Estimated by a model fitted to DFT

ML-predicted r²SCAN+rVV10 gives a cubic LuMg(100)/tetragonal Nb5Si3(100) junction a W_sep of 3.3 J m-2.
ML-predicted r²SCAN+rVV10 predicts that Ir(111)/Nb2O5(111) (B-type pentoxide type) (remark: this method failed a lab check: a work of adhesion's change between two substrates) has a W_sep of 1.4 J m-2.